ML-r2SCAN predicts that V₃Si/AlGaAs₂(110) has an interface energy of 1.10 J/m2.